Al$_{3}$Fe$_{3}$B$_{2}$O$_{12}$ (#2), migration of the aluminum vacancy, ion charge: 2, path: the easiest by ML-HSE06 on a learned potential's paths -> activation barrier for hopping 1.94 eV
C$_{5}$H$_{6}$N$_{4}$O$_{4}$ (#14), interstitial hydrogen (H$_{\mathrm{i}}$) diffusion, ion charge: 2, path: the easiest by ML-HSE06 on a learned potential's paths -> activation barrier for hopping 0.56 eV
tungsten(IV) selenide (#160), interstitial selenium (Se$_{\mathrm{i}}$) diffusion, path: the easiest by ML-r2SCAN+rVV10 on a learned potential's paths -> activation barrier for hopping 0.25 eV
Br$_{3}$AlGe$_{2}$ (#62), migration of the bromine vacancy, path: the easiest by ML-r2SCAN on a learned potential's paths -> activation barrier for hopping 0.51 eV
VNb$_{4}$ (#15), migration of the niobium vacancy, path: the easiest by ML-r2SCAN on a learned potential's paths -> activation barrier for hopping 0.63 eV
B$_{16}$Ir$_{3}$Os (#58), migration of the boron vacancy, path: the easiest by ML-r2SCAN on a learned potential's paths -> activation barrier for hopping 1.33 eV
dimanganese boride (#140), migration of the manganese vacancy, path: the easiest by ML-r2SCAN on a learned potential's paths -> activation barrier for hopping 1.72 eV
RaFe$_{2}$O$_{6}$ (#162), migration of the radium vacancy, ion charge: 2, path: the easiest by ML-HSE06 on a learned potential's paths -> activation barrier for hopping 1.90 eV
NbRhB (#62), interstitial boron (B$_{\mathrm{i}}$) diffusion, path: the easiest by ML-r2SCAN on a learned potential's paths -> activation barrier for hopping 1.38 eV
Co$_{5}$NaS$_{8}$ (#12), sulfur diffusion via vacancies, ion charge: -2, path: the easiest by ML-r2SCAN+rVV10 on a learned potential's paths -> activation barrier for hopping 1.36 eV
Re3Ge7 (Cmcm), Ge migration by the vacancy mechanism, path: the easiest by ML-r2SCAN on a learned potential's paths -> activation barrier for hopping 0.66 eV
double perovskite Ba$_{2}$EuSbO$_{6}$, migration of the oxygen vacancy, ion charge: 1, path: the easiest by ML-r2SCAN on a learned potential's paths -> activation barrier for hopping 0.73 eV
Sr$_{2}$MnO$_{4}$ (#142), interstitial strontium (Sr$_{\mathrm{i}}$) diffusion, ion charge: 2, path: the easiest by ML-r2SCAN+U on a learned potential's paths -> activation barrier for hopping 1.00 eV
Ga$_{3}$Ag$_{3}$Te$_{2}$As$_{6}$ (#144), interstitial silver (Ag$_{\mathrm{i}}$) diffusion, ion charge: 1, path: the easiest by ML-r2SCAN+rVV10 on a learned potential's paths -> activation barrier for hopping 0.22 eV
Sc$_{2}$GeS$_{4}$ (#227), migration of the germanium vacancy, ion charge: 2, path: the easiest by ML-r2SCAN+rVV10 on a learned potential's paths -> activation barrier for hopping 0.91 eV
Ho$_{2}$O$_{2}$Se (#139), migration of the oxygen vacancy, ion charge: 2, path: the easiest by ML-HSE06 on a learned potential's paths -> activation barrier for hopping 0.81 eV
strontium metasilicate (#19), migration of the strontium vacancy, ion charge: 2, path: the easiest by ML-r2SCAN on a learned potential's paths -> activation barrier for hopping 1.23 eV
RaZrO3 (Pm-3m), Ra migration by the vacancy mechanism, charge: 2, path: the easiest by ML-r2SCAN on a learned potential's paths -> activation barrier for hopping 4.44 eV
FeTeSe (P2/m), Se migration by the vacancy mechanism, path: the easiest by ML-r2SCAN+rVV10 on a learned potential's paths -> activation barrier for hopping 1.35 eV
AgCl$_{6}$InK$_{2}$ (#14), silver diffusion via vacancies, ion charge: 1, path: the easiest by ML-r2SCAN+rVV10 on a learned potential's paths -> activation barrier for hopping 0.85 eV
Ca3SnO (Pm-3m), O migration by the vacancy mechanism, charge: -2, path: the easiest by ML-r2SCAN on a learned potential's paths -> activation barrier for hopping 3.96 eV
Ba3La3Zn2Si6 (P3), La migration by the interstitial mechanism, path: the easiest by ML-r2SCAN on a learned potential's paths -> activation barrier for hopping 0.76 eV
W$_{3}$NiB$_{3}$ (#63), migration of the tungsten vacancy, path: the easiest by ML-r2SCAN on a learned potential's paths -> activation barrier for hopping 3.80 eV
AgSi$_{2}$ (#225), interstitial silicon (Si$_{\mathrm{i}}$) diffusion, path: the easiest by ML-r2SCAN on a learned potential's paths -> activation barrier for hopping 0.38 eV